Estimates from a network trained on simulations for real and hypothetical materials (not simulated directly)

ML-DFT (r2SCAN) run on (101)-oriented YLu5N6 surface (C2/m), from the bulk band edges finished: ionization potential (IP) = 3.4 eV